# Estimates from a network trained on simulations for possibly hypothetical materials (not calculations)

Q: What does ML-r2SCAN+rVV10 and r2SCAN give for BaCa3SbAsO (I4mm)?
A: The unsigned hydrostatic piezo coefficient dh is 4.6 pC/N.

Q: What does ML-r2SCAN+rVV10 give for K10NdAg3Te8 (P21/c)?
A: The E_coh with spin-orbit coupling is 2.9 eV/atom.

Q: What does ML-r2SCAN+rVV10 give for Pr16Ni3Sn4Rh (C2/c)?
A: The cell volume per atom is 29 A^3/atom.

Task: estimate the ML-r2SCAN result for Sm2Zn2GeO7 (P1).
Answer: square of the maximum thickness-mode electromechanical coupling factor 5.2 %

Task: estimate the ML-r2SCAN result for InTe3Pt6Rh23 (P63mc).
Answer: ν 0.32

Q: What does ML-r2SCAN give for TlCuPO4 (C2/c)?
A: The Young modulus is 40 GPa.

Task: estimate the ML-r2SCAN result for AlTaAgIr (F-43m).
Answer: inverse volume compressibility 204 GPa

Task: estimate the ML-r2SCAN+rVV10 result for P21/c La2SiO5(10-1) on P-43m Cu3TaTe4(100).
Answer: minimum interfacial distance 1.9 Å